Surrogate-model predictions

[ML-HSE06] fluorite CaF2, Al on the Ca site next to interstitial K: binding energy (positive if they attract) (between neutral defects) = 1.87 eV
[ML-predicted HSE06] wurtzite AlN, complex of interstitial N and the C-on-Al substitution at nearest-neighbour separation: equilibrium binding energy at mid-gap = 3.46 eV
[surrogate HSE06] ZrSiO4 in I41/amd, Ca at a Zr site next to a Li atom at an interstitial site: complex binding energy, Ca_Zr(-2) + Li_i(+1) → Ca_Zr–Li_i(-1) = 1.09 eV
[surrogate HSE06] orthorhombic Si2N2O, Mg substituting for Si directly beside Sc substituting for Si: association energy for Mg_Si(0) + Sc_Si(-1) → Mg_Si–Sc_Si(-1) = 0.75 eV
[estimated HSE06] diamond-cubic Ge in Fd-3m, first-neighbour pair formed by one Ni atom in an interstitial position and the O_Ge substitutional defect: complex binding energy, O_Ge(-1) + Ni_i(0) → O_Ge–Ni_i(-1) = 0.93 eV
[ML-predicted HSE06] monoclinic HfO2, O on Hf's site next to interstitial Hf: binding energy (attraction positive) for O_Hf(0) + Hf_i(+4) → O_Hf–Hf_i(+4) = 1.98 eV
[ML-HSE06] α-Al2O3 in R-3c, first-neighbour pair formed by a single C atom replacing O and one Nb atom in place of a host Al atom: neutral binding energy = 4 eV
[estimated HSE06] cubic Y2O3, nearest-neighbour pair of substitutional Ti on the Y site and a single Ti atom replacing Y: binding energy (positive if they attract) (Ti_Y(+1) + Ti_Y(+1) → Ti_Y–Ti_Y(+2)) = 0.2 eV
[ML-estimated HSE06] zinc-blende GaP in F-43m, complex of substitutional Mg on the Ga sublattice and W at a Ga site: binding energy for all-neutral constituents = 1.87 eV
[ML-estimated HSE06] HfZrO4 in Pc, In on the Zr sublattice and Ti at a site normally held by Zr side by side, an ordered alloy: neutral binding energy = 0.2 eV
[ML-predicted HSE06] β-Si3N4, calcium substituting for silicon paired with phosphorus substituting for silicon: binding energy (positive if they attract) (Fermi level at mid-gap) = 1.68 eV
[ML-estimated HSE06] bulk 2H-MoS2, B on Mo's site next to interstitial S: binding energy (positive if they attract) (Fermi level at the conduction band's bottom) = 1.2 eV
[surrogate HSE06] rhombohedral perovskite LaAlO3, Cd replacing a La atom paired with substitutional S on the O sublattice: binding energy (positive if they attract) (Cd_La(-1) + S_O(0) → Cd_La–S_O(-1)) = 0.72 eV
[ML-estimated HSE06] 4H-SiC, Ag_C-C_i pair: Fermi-level-dependent binding energy at the conduction band's bottom = 0.49 eV
[estimated HSE06] cubic Sc2O3 in Ia-3, C on Sc's site next to Zr on Sc's site: binding energy of the pair in charge state -4 = 1.58 eV
[ML-predicted HSE06] β-Ga2O3, Cu on Ga's site next to a vacancy of O: binding energy (positive if they attract) (Cu_Ga(-1) + v_O(+2) → Cu_Ga–v_O(+1)) = 1.79 eV
[ML-estimated HSE06] elemental silicon, C interstitial defect adjacent to a vanadium interstitial defect: complex binding energy (energy cost of separating the pair) for (C(i)–vanadium(i))^{0} formed from C(i)^{0} + vanadium(i)^{0} = 2.29 eV
[ML-HSE06] argutite (GeO2), Sb_Ge-Co_i pair: binding energy evaluated at the conduction band's bottom = -0.15 eV
[surrogate HSE06] alpha-quartz SiO2 in P3221, Sn on Si's site next to interstitial vanadium (V, which isn't a vacancy): binding energy E_b for neutral defects (isolated defects minus complex) = 1.91 eV
[ML-predicted HSE06] rock-salt MgO, nearest-neighbour pair of the Be-on-Mg substitution and the F interstitial: fixed-charge binding energy (q = 0) = 0.96 eV
[estimated HSE06] h-BN in P63/mmc, single N atom replacing B and one Sr atom in place of a host B atom on neighbouring sites: binding energy for N_B(+1) + Sr_B(+1) → N_B–Sr_B(+2) = 1.53 eV
[ML-HSE06] C in Fd-3m, nearest-neighbour configuration of the Bi-on-C substitution and the Na_i defect: binding energy for Bi_C(-1) + Na_i(+1) → Bi_C–Na_i(0) = 1.98 eV
[ML-predicted HSE06] SiGe, ordered as zinc blende (the real alloy is random), silver at a germanium site paired with silver in place of one germanium atom: charge-conserving binding energy for Ag_Ge(-1) + Ag_Ge(-1) → Ag_Ge–Ag_Ge(-2) = 0.47 eV
[ML-estimated HSE06] zinc-blende InP in F-43m, vacancy on the P site paired with an O interstitial: binding energy for v_P(-1) + O_i(0) → v_P–O_i(-1) = 1.01 eV
[ML-HSE06] zinc-blende AlAs in F-43m, carbon interstitial paired with interstitial hydrogen: energy gain upon C_i(0) + H_i(-1) → C_i–H_i(-1) = 1.45 eV
[ML-HSE06] hexagonal La2O3 in P-3m1, nearest-neighbor pair of an extra, interstitial nitrogen atom and sodium at a lanthanum site: binding energy with pair and constituents neutral = 3.57 eV
[ML-HSE06] 2H-WSe₂ in P6₃/mmc, #194, complex of nitrogen in an interstitial position and vanadium in an interstitial position: pair binding energy for neutral defects (positive = bound) = 1.73 eV
[estimated HSE06] zinc-blende GaAs, Ag on Ga's site next to La on Ga's site: energy released by the reaction Ag_Ga(-1) + La_Ga(0) → Ag_Ga–La_Ga(-1) = 0.09 eV
[ML-HSE06] monoclinic ZrO2 in P21/c, interstitial Co beside a C_i interstitial: binding energy of the complex formed via C_i(+4) + Co_i(+3) → C_i–Co_i(+7) = -1.69 eV
[ML-estimated HSE06] bixbyite In2O3, Li_i-Li_i pair: neutral binding energy = -0.2 eV
[estimated HSE06] CuAu-I ordered InGaAs2 in P-4m2, Li_i interstitial beside substitutional Se on the As sublattice, an ordered alloy: association energy for Se_As(+1) + Li_i(+1) → Se_As–Li_i(+2) = -0.41 eV
[surrogate HSE06] InGaZnO4 in P2/m, N_O-Zr_Ga complex, an ordered alloy: neutral complex dissociation energy = 1.43 eV